Approximate values from a learned model for possibly hypothetical materials (not simulated directly)

[ML-r2SCAN+rVV10] GePbSTe (1-11) (space group P-1): surface energy γ = 0.33 J/m²
[ML-r2SCAN] AsFK2 (221) (space group Cmcm): surface energy γ = 0.26 J/m²
[ML-r2SCAN] Lu5Sn3O (space group P63/mcm), (11-22) surface: surface energy γ = 1.15 J/m²
[ML-r2SCAN] Ca3Rh (11-21) (space group P6/mmm): surface energy γ = 0.60 J/m²
[ML-r2SCAN+rVV10] Sr4LaV5O15 (space group C2/m), (100) surface: surface energy γ = 1.45 J/m²
[ML-r2SCAN] Ge2La6Ru (11-21) (space group P-62m): surface energy γ = 0.80 J/m²
[ML-r2SCAN] IrO4Ti (110) (space group I4_1md): surface energy γ = 1.44 J/m²
[ML-r2SCAN] Cu3Ni4Si (114) (space group I4/mmm): surface energy γ = 1.88 J/m²
[ML-r2SCAN] Pd8As (space group Cmmm), (001) surface: surface energy γ = 1.45 J/m²
[ML-r2SCAN+rVV10] AgAlMg2S4 (110) (space group Cmmm): surface energy γ = 0.66 J/m²
[ML-r2SCAN+rVV10] InPS2Se2 (101) (space group P-4): surface energy γ = 0.45 J/m²
[ML-r2SCAN] Bi2C3Hf6SiZn2 (10-10) (space group P6_3mc): surface energy γ = 1.35 J/m²
[ML-r2SCAN+rVV10] P6ScY5 (010) (space group C2/m): surface energy γ = 1.66 J/m²
[ML-r2SCAN] IrSb2ThTiW (01-18) (space group R3m): surface energy γ = 1.46 J/m²
[ML-r2SCAN] CdCoLa4 (110) (space group F-43m): surface energy γ = 0.83 J/m²
[ML-r2SCAN] NaO6ScSe2 (011) (space group P2_1/c): surface energy γ = 0.44 J/m²